{"compound": "MgAg3Sn", "space_group": "R-3m", "method": "ML-r²SCAN+rVV10", "formation energy [eV per atom]": -0.02}
{"compound": "Cu7Si12N2O23", "space_group": "P21/c", "method": "ML-DFT-r2SCAN", "remark": "without LO-TO splitting", "highest zone-center phonon [cm⁻¹]": 1262}
{"compound": "Ga5P3Se3", "space_group": "Cc", "method": "ML-r²SCAN+rVV10", "formation energy [eV per atom]": -0.58}
{"compound": "Mg2BeCdSe4", "space_group": "I-42m", "system": "In on Cd's site", "method": "ML-DD-RSH-CAM", "remark": "further charges may be stable", "transition level above valence band (+1/0) [eV]": 3.28}
{"compound": "amorphous Se95Mg5 oxide", "method": "ML-DFT-HSE06", "remark": "a learned potential made the glass", "estimated gap with tail states [eV]": 4.19}
{"compound": "Li3MoF7", "space_group": "Cm", "method": "ML-DFT-HSE06", "estimated band gap [eV]": 3.03}
{"compound": "La2CuSbSe4S", "space_group": "Pnma", "method": "ML-DFT-r2SCAN", "electronic permittivity": 12.4}
{"compound": "Sr2SiO4", "space_group": "R3m", "method": "ML-r²SCAN+U", "electronic permittivity": 2.98}
{"compound": "Tl2ZnCl3F", "space_group": "Immm", "method": "ML-r²SCAN+U+rVV10", "electron effective mass [electron masses]": 0.46}
{"compound": "BaYZr4C6", "space_group": "Amm2", "method": "ML-DFT-PBEsol", "bulk modulus [GPa]": 140}
{"compound": "Mg3Ni3B4O12", "space_group": "Cc", "method": "an ML model of an optimally tuned hybrid with spin-orbit coupling", "estimated band gap [eV]": 6.40}
{"compound": "orthorhombic SrHfO3(010) with a cubic Fe(110) overlayer", "method": "ML-r²SCAN+rVV10 with HSE06 band edges", "remark": "this method failed a lab check", "electron barrier [eV]": 2.15}
{"compound": "Th3IrPt2", "space_group": "P4/mmm", "method": "ML-DFT-r2SCAN", "estimated band gap [eV]": 0.00}
{"compound": "Ni5Ir2Al5Si3", "space_group": "Pmm2", "method": "ML-DFT-r2SCAN", "estimated band gap [eV]": 0.00}
{"compound": "Sr4Nb4V2B2Se7O11", "space_group": "Pm", "method": "ML-r²SCAN+U", "hole mass [m_e]": 3.03}
{"compound": "RbCr(SO4)2", "space_group": "P-3", "method": "ML-DFT-HSE06", "estimated band gap [eV]": 5.02}